A fitted model's guesses for possibly hypothetical materials:

When tetragonal Pd2RhSc (P4/mmm, no. 123) is calculated with ML-DFT-r2SCAN, the volume is 15.4 Å³ per atom.
When TaNb4Se10 (P-1) is calculated with ML-r2SCAN+rVV10, the predicted band gap with spin-orbit coupling is 0.00 eV.